Estimated by a model fitted to DFT

1. diamond cubic Si (Fd-3m), C on Si's site next to interstitial vanadium (V, which isn't a vacancy): ML-estimated DFT-HSE06 (remark: shallow levels aren't counted) (+2/+1) level's depth below the conduction band minimum 0.82 eV
2. 4H-silicon carbide, In atom occupying a Si lattice site next to a vanadium atom occupying a Si lattice site: estimated DFT-HSE06 (remark: shallow levels aren't counted) (0/−1) level relative to the valence band maximum 1.59 eV